ML-r2SCAN meta-GGA predicts that monoclinic Sr₃In₂P₄ [C2/c] has an electronic permittivity of 8.1. ML-HSE06, on the structure from r2SCAN+U predicts that monoclinic Cs₂NaCrO₄ [P2₁] has an electronic permittivity of 2.89. ML-HSE06 hybrid DFT gives orthorhombic H₂₄C₃₁N₁₄ [P222₁] an electronic permittivity of 2.70. ML-HSE06 hybrid DFT predicts that orthorhombic SrCdO₂ [Pnma] has an electronic permittivity of 4.11. ML-r2SCAN meta-GGA gives orthorhombic Ag₂PdS₂ [Cmc2₁] an electronic permittivity of 13.3. ML-HSE06 hybrid DFT predicts that Rb2PdF6 [P-3m1] has an electronic permittivity of 2.39. ML-r2SCAN meta-GGA gives tetragonal Hg₅Al₆Ge₅As₁₆ [P-4] an electronic permittivity by r2SCAN of 13.5. ML-HSE06 hybrid DFT gives hexagonal NaAlSiO₄ [P6₃] an electronic permittivity of 2.28. ML-r2SCAN meta-GGA gives monoclinic Rb₃KRe₂N₆ [Cm] an electronic permittivity by r2SCAN of 4.07. ML-r2SCANh predicts that Al7In2GaN10 [C2221] has an electronic permittivity of 4.64. ML-r2SCAN meta-GGA predicts that triclinic RbAuSnS₃ [P-1] has an electronic permittivity by r2SCAN of 4.73. ML-PBEsol+U gives monoclinic Mg₃ZnIrO₆ [C2/c] an electronic permittivity of 6.15.